# A fitted model's guesses for materials that may not exist (not first-principles results)

When Ti2Pt2Sn (Immm) is calculated with ML-DFT (r2SCAN), the ħω_p is 3.45 eV.
When Zr10Ga12Cu9Ni24Ge20 (P1) is calculated with ML-DFT (r2SCAN), the ħω_p is 2.23 eV.